Q: What does ML-HSE06 with spin–orbit coupling give for the junction between In0.5Ga0.5As0.9375Sb0.0625 and In0.4375Ga0.5625As0.375Sb0.625, strained to InP (001) (remark: this method failed a lab check)?
A: The CBO (In0.4375Ga0.5625As0.375Sb0.625 relative to In0.5Ga0.5As0.9375Sb0.0625) is 0.38 eV.

Q: What does ML-r2SCAN+rVV10 give for a (012)-oriented surface of monoclinic Gd2 O5 Si1 in P2_1/m, monoclinic?
A: The ionisation energy is 6.46 eV.

Task: estimate the ML-r2SCAN+rVV10 result for TbAs(100) [Fm-3m] deposited on Ru(10-10) [P6_3/mmc], lattice match 3 (remark: this method failed a lab check).
Answer: work of separation 2.87 J m-2

Q: What does ML-r2SCAN+rVV10 with HSE06 band edges give for BaCO3(001) [Pnma] on top of RbLuSe2(10-14) [R-3m]?
A: The VBO (BaCO3 relative to RbLuSe2) is -2.43 eV.

Task: estimate the ML-r2SCAN+rVV10 result for monoclinic Br6 Os1 Tl1 in C2/c, monoclinic.
Answer: valence-band hole effective mass 2.74 m_0

Q: What does ML-r²SCAN give for monoclinic Mg3 S1 Se2 in Cc, monoclinic?
A: The rigidity modulus is 19.1 GPa.

Q: What does ML-r²SCAN give for a-HfSiO4 covered by Y3Nb (remark: a learned potential made the glass)?
A: The unrelaxed W_ad is 3.18 J m-2.

Q: What does ML-r²SCAN give for amorphous SiO2/HfO2 with a mixed-oxide dipole layer (75% Ra, 25% Ti) (remark: a learned potential made the glass; this method failed a lab check; the HfO2 is largely crystalline)?
A: The ΔVt is -0.930 V.

Task: estimate the ML-r2SCAN+rVV10 result for monoclinic Ag1 K1 S3 Te1 in P2_1/c, monoclinic.
Answer: rigidity modulus 12.0 GPa

Q: What does ML-r²SCAN give for amorphous HfO2-TiO2 (45 mol% TiO2, balance HfO2) (remark: a learned potential made the glass)?
A: The ε_s is 23.2.

Task: estimate the ML-r2SCAN+rVV10 result for AlAs(111)A [F-43m] deposited on AgYTe2(101) [P-42_1m] (remark: this method failed a lab check).
Answer: work of separation 0.99 J m-2

Task: estimate the ML-r²SCAN result for monoclinic C1 In6 S5 in C2/m, monoclinic.
Answer: B_0 66 GPa

Q: What does ML-r2SCAN with HSE06 band edges give for a Se-site vacancy (V_{Se}) in orthorhombic S3 Se1 Sn1 Sr3 in Pmn2_1, orthorhombic (in the growth environment that most promotes this defect) (remark: further charges may be stable)?
A: The defect formation enthalpy with the Fermi energy at midgap is 1.58 eV.

Task: estimate the ML-HSE06 result for O on P's site in AsP2 in P43212 (remark: further charges may be stable).
Answer: (+1/0) charge transition level above the VBM 0.77 eV

Q: What does ML-r2SCAN+rVV10 give for hexagonal Bi2 O1 Sr2 Zn2 in P6_3/mmc, hexagonal (remark: without LO-TO splitting)?
A: The ω_max(Γ) is 540 cm-1.

Task: estimate the ML-r²SCAN result for orthorhombic Al5 I2 Nd4 in Cmmm, orthorhombic.
Answer: B_0 56 GPa